Surrogate-model predictions

C2/m Nb6C5(11-1) on I-42m Cu2HgSiTe4(103) by estimated r2SCAN+rVV10 (remark: this method failed a lab check: work of separation) -> work of separation 2.43 J/m²
InP (100) [F-43m] deposited on FeAs2 (101) [Pnnm] by estimated r2SCAN+rVV10 -> work of separation 2.02 J/m²
Imm2 Cu2SnTe3(010) on P6/mmm SrAg5(10-10) by estimated r2SCAN+rVV10 -> work of separation 1.33 J/m²
Sb (0001) in contact with 4H-type SiC (11−20) by estimated r2SCAN+rVV10 (remark: this method failed its lab check) -> work of separation 0.88 J/m²